# Approximate values from a learned model for known or invented materials (not first-principles results)

At the ML-r2SCAN with HSE06 band edges level, Mg on Ga's site in Ba2GaPN4 (I-4) (remark: further charges may be stable) shows an E(0/-) - E_VBM of 0.5 eV. At the ML-HSE06 level, amorphous Si66Al19La15 oxide (remark: a learned potential made the glass) shows an estimated Eg (with band tails) of 5.7 eV.